Read every value below as a machine-learned estimate of what the stated method would give, not as a calculation or measurement. Some random noise has been added.

The surrogate r2SCAN+rVV10 work of separation (relaxed, with the impurity staying on whichever surface gives the lower energy) for the interface between Nb(110) and TiAl-terminated Ti3AlN(111) (antiperovskite structure) containing a sheet density of 1.4e15 N atoms per cm² (remark: this method has passed no lab check, and failed one on pairs that react) is about 4.3 J m⁻².
The value we adopt for the surrogate r2SCAN+rVV10 relaxed interfacial work of separation of an interface holding 13.9 atoms of N per square nanometre between Ag(111) and Ti-terminated Ti5Si3(10-11) (Mn5Si3 structure) (remark: this method has passed no lab check, and failed one on pairs that react) is 0.8 J m⁻².
Based on surrogate r²SCAN, the work of separation for an overlayer of TiAl(101) on Hf-terminated SrHfO3(101) (orthorhombic perovskite structure) with 6.8 Zr atoms per square nanometre at the buried interface (remark: not checked against measurements) is estimated at 1.8 J m⁻².
What does surrogate r2SCAN+rVV10 give for the impurity-modified work of separation of Ag(111)/TiO2(110) (rutile structure) with 7.0 atoms of S per square nanometre between film and substrate (remark: this method failed a lab check: a work of adhesion's change between two substrates)? 0.7 J m⁻².
At the surrogate r2SCAN+rVV10 level, the relaxed work of adhesion for a film of Ta(110) on MgO(001) (rock salt structure) with C at 7.1 atoms per nm² at the interface (remark: this method failed a lab check: a work of adhesion's change between two substrates) is 0.93 J m⁻².
We report the surrogate r²SCAN relaxed adhesion energy (work per area to split the interface, minimized over which surface keeps the impurity) for an interface holding 10.4 atoms of Al per square nanometre between Ni(111) and ZrO2(100) (polar orthorhombic hafnia structure) (remark: not checked against measurements) as 1.69 J m⁻².
For a system consisting of Ru(0001) on RuO2(101) (rutile structure) with Cr at a coverage of 0.53 ML between them (remark: this method has passed no lab check, and failed one on pairs that react), the surrogate r2SCAN+rVV10 work of adhesion (energy per area to part the interface into relaxed surfaces, leaving the impurity where the energy is lower) is 3.37 J m⁻².
Surrogate r2SCAN+rVV10 predicts the relaxed work of adhesion for an interface holding 3.3e14 Al atoms per square centimetre between Cd(0001) and B-terminated Mo2B(001) (CuAl2 structure) (remark: this method has passed no lab check, and failed one on pairs that react) to be 2.0 J m⁻².
The predicted relaxed work of separation (impurity left on the energetically preferred surface) for the Re(0001)/Ta-terminated Ta2B(001) (CuAl2 structure) junction incorporating C at 4.0 atoms per nm² (remark: not checked against measurements), using surrogate r²SCAN, is about 5.2 J m⁻².
Next is Na(110) bonded to SnO(001) (litharge structure) with 1.0e15 Mn atoms per square centimetre in between (remark: not checked against measurements), where surrogate r²SCAN puts the separation energy per unit area (after relaxation, impurity kept on the side that minimizes the energy) at 0.6 J m⁻².
As for the Bi(0001)/Sc2O3(110) (bixbyite structure) junction incorporating 2.9 atoms/nm² of N (remark: this method failed a lab check: a work of adhesion's change between two substrates), the interfacial work of separation (both surfaces relaxed, impurity retained by the one that binds it more strongly) with surrogate r2SCAN+rVV10 comes out at 0.4 J m⁻².
Based on surrogate r²SCAN, the film-substrate work of separation (including relaxation, with the impurity remaining on the surface where it is more stable) for VN(001) (rock salt structure) coated with Rh(111), with 11.9 P atoms per square nanometre at the boundary (remark: not checked against measurements) is estimated at about 0.5 J m⁻².
The entry for Al3Sc(111) on HfSi(210) (FeB structure) with 4.7 atoms/nm² of Cl between them (remark: not checked against measurements) records the surrogate r²SCAN work of adhesion (energy per area to part the interface into relaxed surfaces, leaving the impurity where the energy is lower) as 0.62 J m⁻².
